crystal, symmetry, case, functional, remark, result
(100) Na3HfV2S6 surface, "C2/m, no. 12", -, ML-r²SCAN+rVV10, -, ionization energy 3.71 eV
Au (100)–WSi2N4 monolayer interface, -, -, ML-r²SCAN+rVV10, -, unrelaxed work of separation 0.50 J/m²
amorphous indium-selenium (57 at.% In and 43 at.% Se), -, -, ML-r²SCAN+rVV10, a learned potential made the glass, formation energy -0.41 eV/atom
a-Al29La5.9Ti4.3O60.9, -, -, ML-r²SCAN with HSE06's shift, a learned potential made the glass; this method failed a lab check, estimated Tauc gap 4.57 eV
La5C3, "R3, no. 146", -, ML-DFT (r2SCAN), -, estimated band gap 0.00 eV
TaRuGa, "Ima2, no. 46", "neutral vacant Ru site (Va_Ru), Ru-rich", ML-DFT (r2SCAN), -, formation energy 2.21 eV
(211) B2 ZrPt surface, -, -, ML-DFT (r2SCAN), -, work function 3.59 eV
ReB2 (10−10) covered by Cu (001), -, -, ML-r²SCAN+rVV10, this method failed a lab check, work of separation 3.96 J/m²
"CuAu (001)/SnO2 (110) Schottky contact, lattice match 2", -, -, ML-r²SCAN+rVV10 with HSE06 band edges, this method failed a lab check, electron barrier -0.24 eV
CdHg2S3, "Fdd2, no. 43", -, ML-r²SCANh, -, estimated band gap 0.90 eV
amorphous Sb18As16Ge18Te36Se12, -, -, an ML model of a learned potential, -, density 5.34 g/cm³
Ca4La7PuO12, "Im-3m, no. 229", -, ML-r²SCAN+rVV10, -, shear modulus 66 GPa